Formula; Symmetry; Method; Result
cubic CsGd₃F₁₀; Fm3̄m, #225; ML-r2SCAN meta-GGA; m_h* 17 m₀
triclinic AgAlFI₃; P1, #1; ML-r2SCAN+rVV10; m_h* 1.7 m₀
triclinic CaCu₂O₃; P1̄, #2; ML-r2SCAN+rVV10, without spin-orbit coupling, averaged at 300 K, over all directions; average effective mass of holes 2.0 m₀
triclinic Te₁₅H₁₃PO₂; P1̄, #2; ML-r2SCAN+rVV10; m_h* 1.3 m₀
monoclinic LuGaF₅; P2₁, #4; ML-r2SCAN meta-GGA; m_h* 6 m₀
Ba3GdIrO6; R-3c; ML-r2SCAN meta-GGA; m_h* 5 m₀
C10H18N8NiO2; P3; ML-r2SCAN+rVV10; m_h* 12 m₀
KLiO; P4/nmm; ML-r2SCAN meta-GGA; m_h* 3.1 m₀
triclinic GaAlAs₂O₈; P1̄, #2; ML-r2SCAN+rVV10; m_h* 2.2 m₀
tetragonal YBi₂O₄I; P4/mmm, #123; ML-r2SCAN meta-GGA; m_h* 0.7 m₀
CuSi4P6Au; Cm; ML-HSE06 with spin-orbit coupling where it matters, averaged at 300 K, over all directions; avg. m_h* at the HSE06 level 0.5 m₀
CsGdBeF6; P21; ML-r2SCAN meta-GGA; m_h* 23 m₀
monoclinic Al₂MoO₆; P2₁/c, #14; ML-r2SCAN+rVV10; m_h* 2.6 m₀
tetragonal Cd₃In₂Cr₁₂Se₂₄; I4̄m2, #119; ML-r2SCAN meta-GGA; m_h* 3 m₀
Cs2MnH5; P4/mmm; ML-r2SCAN meta-GGA; m_h* 1.2 m₀
orthorhombic Co₂BiPO₈; Pnma, #62; ML-r2SCAN+U; m_h* 4 m₀
monoclinic C₁₂H₂₀N₂O₂Cr; P2₁, #4; ML-r2SCAN+rVV10; m_h* 25 m₀
hexagonal Si₅W₈O₂₂; P6₃/m, #176; ML-r2SCAN+U; m_h* 9 m₀
triclinic Cs₂ZnSnS₄; P1̄, #2; ML-r2SCAN+rVV10; m_h* 2.6 m₀
rhombohedral Ba₂SrTeO₆; R3̄, #148; ML-r2SCAN meta-GGA; m_h* 4 m₀
Ca3MoO6; P3121; ML-r2SCAN meta-GGA; m_h* 9 m₀
rhombohedral Y₃AsN₄; R3m, #160; ML-HSE06 with spin-orbit coupling where it matters, averaged at 300 K, over all directions; avg. m_h* at the HSE06 level 0.7 m₀
tetragonal Be₃MoN₄; I4̄2m, #121; ML-HSE06 with spin-orbit coupling where it matters, averaged at 300 K, over all directions; avg. m_h* at the HSE06 level 1.0 m₀
triclinic TeO₃; P1, #1; ML-r2SCAN meta-GGA; m_h* 5 m₀
orthorhombic LaSeCl; Amm2, #38; ML-r2SCAN meta-GGA; m_h* 0.8 m₀
triclinic C₁₂H₁₄BrNO₂; P1̄, #2; ML-r2SCAN+rVV10; m_h* 9 m₀
monoclinic Pd₂ZnSb₂O₈; C2/c, #15; ML-r2SCAN+U; m_h* 4 m₀
triclinic KVS₃; P1̄, #2; ML-r2SCAN+rVV10; m_h* 1.4 m₀
HgGa2Se4; I-4; ML-r2SCAN+rVV10; m_h* 0.8 m₀
monoclinic C₁₄H₁₄BrNO₄; P2₁, #4; ML-r2SCAN+rVV10; m_h* 10 m₀
rhombohedral Ca₃Ge₉B₃₆C; R3m, #160; ML-r2SCAN meta-GGA; m_h* 0.8 m₀
monoclinic La₇Ti₇NbTlV₇O₄₆; Cm, #8; ML-r2SCAN meta-GGA; m_h* 6 m₀